Approximate values from a learned model

Within ML-r2SCAN with HSE06 band edges, a Mo/AlGaN2(10-10) Schottky contact (remark: this method failed a lab check) is found to have an n-type Schottky barrier height of 1.8 eV.

tetragonal AgHg2AlS4 in I-4, no. 82 was studied in ML-r²SCAN, where its mean κ_lat at room temperature with no phonon–isotope scattering (r2SCAN phonon BTE) equals 0.4 W/mK.

The (001) facet of orthorhombic HfO2 in Pbca, no. 61 (from the bulk band edges) was studied in ML-HSE06, where its ionization potential (IP) equals 9.0 eV.

tetragonal In6CuTi in I4/mmm, no. 139 was studied in ML-r²SCAN, where its Drude plasma energy ħΩ_p equals 4.6 eV.

the GaP0.0625As0.9375/Ga0.4375In0.5625As heterojunction (substrate: InP(001)) was studied in ML-HSE06+SOC (remark: this method failed a lab check), where its Ec(In0.5625Ga0.4375As) - Ec(GaAs0.9375P0.0625) equals -0.3 eV.

Within ML-r²SCAN, tetragonal Ra3Na4SrH12 in I-4, no. 82 is found to have a me* of 0.7 m₀.

Within ML-r2SCAN+rVV10 with HSE06 band edges, P-3m1 ZrTe2(0001) on Pa-3 SrN2O6(100) (remark: this method failed a lab check) is found to have an n-type Schottky barrier height of 1.2 eV.

monoclinic Na2PuVCl8 in P21/m, no. 11 was studied in ML-HSE06, where its predicted E_gap equals 2.1 eV.

monoclinic BaAg3As2 in C2/m, no. 12 was studied in ML-r²SCAN, where its Drude plasma energy ħΩ_p equals 2.3 eV.

the crystalline Ti3AlRh4/HfO2 interface, interfacial oxygen 2 nm⁻² was studied in ML-r²SCAN (remark: a learned potential made the glass), where its unrelaxed W_sep equals 3.6 J m⁻².

Within ML-r²SCAN, the (010) facet of monoclinic La2Zr2SiO9 in C2/m, no. 12 (from the bulk band edges) is found to have an ionization potential (IP) of 6.6 eV.

a Ni3B(010) (Pnma) contact on SrF2(111) (Fm-3m) was studied in ML-r2SCAN+rVV10 with HSE06 band edges (remark: this method failed a lab check), where its n-type Schottky barrier height equals 2.8 eV.